# Values estimated by a neural network for real and hypothetical materials

TiV/amorphous HfO$_2$ interface / ML-DFT (r2SCAN) (remark: a learned potential made the glass) / work of separation W$_{sep}$ without relaxation 3.99 J m⁻²